Machine-learning estimates, not calculations

4H-SiC, Cl at the C position paired with Te at the Si position by ML-estimated HSE06 (remark: shallow levels aren't counted) → transition level (4+/3+) above Ev 0.32 eV